Estimated by a model fitted to DFT

Nb6C5 (110) (C2/m)/YbSi2 (11-20) (P6/mmm) by ML-r2SCAN+rVV10 -> work of separation 2.43 J/m²